## tetragonal CaHf2In4B2Ir3Ru4 (#123)
ML-r2SCAN meta-GGA results
states at Fermi level with spin-orbit coupling: 0.26 per eV per atom

## cubic AuYbGe (#216)
ML-r2SCAN meta-GGA results
states at Fermi level with spin-orbit coupling: 2.2 per eV per atom

## monoclinic ZnCu8Ni2 (#12)
ML-r2SCAN meta-GGA results
states at Fermi level with spin-orbit coupling: 0.40 per eV per atom

## NbMnNiPt (Pmmm)
ML-r2SCAN meta-GGA results
states at Fermi level with spin-orbit coupling: 0.33 per eV per atom

## tetragonal Si4BiAs (#107)
ML-r2SCAN meta-GGA results
states at Fermi level with spin-orbit coupling: 0.21 per eV per atom

## orthorhombic Pt2Pd3Ag3 (#71)
ML-r2SCAN meta-GGA results
states at Fermi level with spin-orbit coupling: 0.7 per eV per atom

## La4Sc2Al6Ru5 (Pmmm)
ML-r2SCAN meta-GGA results
states at Fermi level with spin-orbit coupling: 0.57 per eV per atom

## monoclinic Mo2OPt8 (#12)
ML-r2SCAN meta-GGA results
states at Fermi level with spin-orbit coupling: 0.8 per eV per atom

## trigonal Hg2KFr3F9 (#164)
ML-r2SCAN meta-GGA results
states at Fermi level with spin-orbit coupling: 0.22 per eV per atom

## triclinic AgS2Se4 (#2)
ML-r2SCAN+rVV10 results
states at Fermi level with spin-orbit coupling: 0.33 per eV per atom

## Ni6ZnSn (P-6m2)
ML-r2SCAN meta-GGA results
states at Fermi level with spin-orbit coupling: 0.7 per eV per atom

## cubic Pt7Tm (#225)
ML-r2SCAN meta-GGA results
states at Fermi level with spin-orbit coupling: 1.1 per eV per atom

## Hf5TaAl4 (P4/mmm)
ML-r2SCAN meta-GGA results
states at Fermi level with spin-orbit coupling: 0.55 per eV per atom

## tetragonal MgY5Te4 (#87)
ML-r2SCAN+rVV10 results
states at Fermi level with spin-orbit coupling: 0.40 per eV per atom

## hexagonal LaPdHo (#189)
ML-r2SCAN meta-GGA results
states at Fermi level with spin-orbit coupling: 1.0 per eV per atom

## NiAgS2 (P63/mmc)
ML-r2SCAN meta-GGA results
states at Fermi level with spin-orbit coupling: 0.33 per eV per atom

## monoclinic Sn2Ga10Ti3Hf3 (#15)
ML-r2SCAN meta-GGA results
states at Fermi level with spin-orbit coupling: 0.35 per eV per atom

## orthorhombic Y5SiIr6 (#65)
ML-r2SCAN meta-GGA results
states at Fermi level with spin-orbit coupling: 0.33 per eV per atom

## orthorhombic Cu3PtLa3 (#44)
ML-r2SCAN meta-GGA results
states at Fermi level with spin-orbit coupling: 0.8 per eV per atom

## orthorhombic Ni2Ga5MgY4Ca (#65)
ML-r2SCAN meta-GGA results
states at Fermi level with spin-orbit coupling: 0.45 per eV per atom

## YbBiSb2 (I-42d)
ML-r2SCAN+rVV10 results
states at Fermi level with spin-orbit coupling: 1.2 per eV per atom

## monoclinic Ir2Ni2TiHf2As4 (#8)
ML-r2SCAN meta-GGA results
states at Fermi level with spin-orbit coupling: 0.54 per eV per atom

## Nb2Al2CoSn2S8 (R32)
ML-r2SCAN meta-GGA results
states at Fermi level with spin-orbit coupling: 0.18 per eV per atom

## monoclinic Bi6Mg3As4Se2 (#8)
ML-r2SCAN+rVV10 results
states at Fermi level with spin-orbit coupling: 0.08 per eV per atom

## Mg6AuIn (I4/mmm)
ML-r2SCAN meta-GGA results
states at Fermi level with spin-orbit coupling: 0.34 per eV per atom

## CaBi4Te5 (I4/mmm)
ML-r2SCAN+rVV10 results
states at Fermi level with spin-orbit coupling: 0.38 per eV per atom

## orthorhombic Pt2Ru15Ga10Al3 (#65)
ML-r2SCAN meta-GGA results
states at Fermi level with spin-orbit coupling: 0.8 per eV per atom

## RhAsTe4 (Cmc21)
ML-r2SCAN+rVV10 results
states at Fermi level with spin-orbit coupling: 0.35 per eV per atom

## trigonal TiHf3C2Se2 (#156)
ML-r2SCAN meta-GGA results
states at Fermi level with spin-orbit coupling: 0.17 per eV per atom

## orthorhombic BiZn5La6 (#65)
ML-r2SCAN meta-GGA results
states at Fermi level with spin-orbit coupling: 0.8 per eV per atom

## tetragonal BiTi4Sb (#107)
ML-r2SCAN meta-GGA results
states at Fermi level with spin-orbit coupling: 0.61 per eV per atom

## tetragonal Ir4Pt5 (#139)
ML-r2SCAN meta-GGA results
states at Fermi level with spin-orbit coupling: 1.3 per eV per atom